About these data: all values are estimated by a machine-learned model of the named method and are neither calculated nor measured. Some random noise has been added.

Question: For N in an interstitial position paired with Sc in an interstitial position in zinc-blende Si0.5Ge0.5 (F-43m, ordered alloy structure), what is the binding energy (positive if they attract) (between neutral defects) in ML-estimated HSE06 hybrid DFT? Answer: 2.6 eV.
With the ML-estimated HSE06 hybrid DFT functional, the binding energy E_b (isolated defects minus complex) for neutral defects for arsenic on a lattice site complexed with tantalum on a lattice site (As_Ge–Ta_Ge) in Ge works out to 0.6 eV.
With the ML-estimated HSE06 hybrid DFT functional, the Eb for neutral pair from neutral constituents (energy cost of separating the pair) for an aluminum–barium defect pair (Al_i–Ba_Ge) in zinc blende Si0.5Ge0.5 (F-43m, no. 216, long-range-ordered alloy) works out to 3.39 eV.
For the (Y_Ge–H_i) defect complex in zinc-blende GeSi (an ordered alloy), ML-estimated HSE06 hybrid DFT gives the binding energy Eb for neutral pair from neutral constituents (energy cost of separating the pair) as about 2.7 eV.
The incremental interstitial binding energy obtained with ML-estimated HSE06 hybrid DFT for α-Ge containing an interstitial lithium atom attached to a vacancy whose nearest neighbours include four Sn (remark: all defects neutral) is 0.8 eV.
If you need the association energy for neutral defects (positive means attraction) for a pair made of a Sc substitutional on Ge and a Li substitutional on Ge in zinc blende SiGe (an ordered alloy), ML-estimated HSE06 hybrid DFT gives 2.8 eV.
Estimated attachment energy (one extra neutral interstitial joining a neutral cluster, positive if bound) for the boron interstitial bound to the vacancy-dopant cluster C2V in Si (ML-estimated HSE06 hybrid DFT): about 5.2 eV.
Note that the ML-estimated HSE06 hybrid DFT complex binding energy for neutral defects (isolated defects minus complex) for the Mn–N complex (Mn_Ge–N_i) in zinc-blende Si0.5Ge0.5 (No. 216, an ordered alloy) is about 2.04 eV.
According to ML-estimated HSE06 hybrid DFT, the capture energy (drop in energy on adding one neutral interstitial to the neutral cluster) for an extra silver atom between lattice sites bound to a vacancy whose nearest neighbours include one Ga in Si equals about 4.0 eV.
Density functional theory with ML-estimated HSE06 hybrid DFT puts the binding energy of the complex for neutral defects (positive if bound) for vanadium at the Si position next to a Fe interstitial in zinc blende Si₀.₅Ge₀.₅ (ordered alloy) at about 1.8 eV.
For the complex formed when an extra manganese atom between lattice sites joins a cluster of three N substituted next to a vacancy in germanium (remark: all defects neutral), the binding energy of the added interstitial expected from ML-estimated HSE06 hybrid DFT is 2.1 eV.
The value we adopt for the ML-estimated HSE06 hybrid DFT trapping energy (energy released when the neutral cluster binds one more neutral interstitial) of Si containing silver at an interstitial site attached to a complex of one vacancy and one In on adjoining lattice sites is about 3.5 eV.
Note on Nb on Ge's site next to interstitial Al in zinc-blende SiGe (F-43m, an ordered alloy): binding energy (positive if they attract) (between neutral defects) with ML-estimated HSE06 hybrid DFT is 3.4 eV.
The ML-estimated HSE06 hybrid DFT value of the sequential binding energy (energy with which the preformed neutral cluster holds one further neutral interstitial) for a vacancy with four Ge on neighbouring lattice sites in diamond cubic Si (Fd-3m) with a single carbon interstitial attached is 5.0 eV.
The table lists the ML-estimated HSE06 hybrid DFT interstitial-to-cluster binding energy for the defect in diamond cubic Si made by adding ruthenium at an interstitial site to a vacant site bordered by one Zn in substitutional positions (remark: all defects neutral) as 3.90 eV.
ML-estimated HSE06 hybrid DFT binding energy (positive if they attract) (between neutral defects) for the tin–fluorine complex (SnGe–FGe) in α-Ge: 0.9 eV.
